Estimates for ideal, clean interfaces

Fm-3m KCl(100) on P-3m1 Hf2N2S(0001) by ML-r2SCAN+rVV10 → separation work 0.35 J m⁻²
Pm-3m NbRh3(100) on I-4 Cu2ZnSnS4(100) by ML-r2SCAN+rVV10 (remark: this method failed a lab check: work of separation) → separation work 2.91 J m⁻²
I-42d CdSnAs2(110) on Fm-3m GeTe(110) by ML-r2SCAN+rVV10 → separation work 0.75 J m⁻²
F-43m BeSe(100)/Pnna GeAsSe(001) by ML-r2SCAN+rVV10 → separation work 0.41 J m⁻²
R-3m LiPb(11-20)/Pbcn Rh2S3(001) by ML-r2SCAN+rVV10 (remark: this method failed a lab check: work of separation) → separation work 1.55 J m⁻²
P63/mmc Tc(10-11)/I4/mmm Ba2PbO4(001) by ML-r2SCAN+rVV10 (remark: this method failed a lab check: work of separation) → separation work 2.46 J m⁻²
Cmce CoGe2(111)/Pm-3m VIr3(100) by ML-r2SCAN+rVV10 → separation work 4.82 J m⁻²
R-3m NaHoS2(10-14)/I-42d CuInSe2(110) by ML-r2SCAN+rVV10 → separation work 0.56 J m⁻²
P63/m Nb3Se4(10-10)/F-43m LiZnN(110) by ML-r2SCAN+rVV10 (remark: this method failed a lab check: work of separation) → separation work 1.89 J m⁻²
P63/mmc Zr(10-10)/R-3m KNdS2(0001) by ML-r2SCAN+rVV10 (remark: this method failed a lab check: work of separation) → separation work 0.4 J m⁻²
P4/mmm CoPt(100)/I-42d CuGaSe2(103) by ML-r2SCAN+rVV10 (remark: this method failed a lab check: work of separation) → separation work 2.27 J m⁻²
P4/mmm CuAu(101)/P42/mnm GeO2(100) by ML-r2SCAN+rVV10 (remark: this method failed a lab check: work of separation) → separation work 1 J m⁻²
P-62m Pd2Si(10-10)/P-31m CdAs2O6(10-11) by ML-r2SCAN+rVV10 (remark: this method failed a lab check: work of separation) → separation work 1.67 J m⁻²
Fm-3m CaSe(100) on F-43m BeTe(110) by ML-r2SCAN+rVV10 → separation work 0.23 J m⁻²
C2/m NbTe2(20-1)/R3m KBrO3(11-20) by ML-r2SCAN+rVV10 (remark: this method failed a lab check: work of separation) → separation work 0.25 J m⁻²
P-3m1 Ti2O(01-11)/Pnma BeAl2O4(100) by ML-r2SCAN+rVV10 (remark: this method failed a lab check: work of separation) → separation work 2.3 J m⁻²
P42/mnm SnO2(100)/I-43d Th3Sb4(110) by ML-r2SCAN+rVV10 → separation work 2.86 J m⁻²
P-6m2 GaSe(0001)/Cmcm Ca3VN3(001) by ML-r2SCAN+rVV10 → separation work 0.63 J m⁻²
P-6m2 WC(10-11) on Imma BaAg2(011) by ML-r2SCAN+rVV10 → separation work 1.81 J m⁻²
Pm-3m ErMg(100)/C2/m TaSb2(10-1) by ML-r2SCAN+rVV10 → separation work 2.52 J m⁻²
Fm-3m ZrC(100)/Fm-3m Rb2TeCl6(100) by ML-r2SCAN+rVV10 (remark: this method failed a lab check: work of separation) → separation work 0.29 J m⁻²
C2/m CoGe(001)/Pm-3m YMg(100) by ML-r2SCAN+rVV10 → separation work 3.74 J m⁻²
Be(0001) in contact with rock salt-type HfN(110) by ML-r2SCAN+rVV10 (remark: this method has passed no lab check, and failed one on pairs that react) → ideal work of separation (W_sep) 2.89 J m⁻²
P21/m Pt6Si5(001)/I41/amd ThSiO4(110) by ML-r2SCAN+rVV10 (remark: this method failed a lab check: work of separation) → separation work 1.31 J m⁻²
Nb(110) in contact with lithiophosphate-type Li3PO4(110) by ML-r2SCAN+rVV10 (remark: this method failed a lab check: a work of adhesion's change between two substrates) → ideal work of separation (W_sep) 0.72 J m⁻²
Pm-3m Fe4N(110) on Ibam V6Si5(011) by ML-r2SCAN+rVV10 → separation work 3.65 J m⁻²
P63/mmc Ti(0001)/P4/mbm Hf3Ge2(100) by ML-r2SCAN+rVV10 → separation work 3.99 J m⁻²
C2/m Ni3Sn4(100)/P6/mmm LaZn5(11-21) by ML-r2SCAN+rVV10 → separation work 2.52 J m⁻²
Fm-3m Ir(111) on C2/m ZnV2O6(10-1) by ML-r2SCAN+rVV10 (remark: this method failed a lab check: work of separation) → separation work 1.22 J m⁻²
Pm-3m ScAl3(110) on Pnnm Ti2Se(010) by ML-r2SCAN+rVV10 → separation work 2.28 J m⁻²
Pm-3m LaPb3(110)/Pnma Co2Si(100) by ML-r2SCAN+rVV10 → separation work 2.68 J m⁻²
Fd-3m LiZn(111)/Fm-3m SrCl2(111) by ML-r2SCAN+rVV10 (remark: this method failed a lab check: work of separation) → separation work 0.3 J m⁻²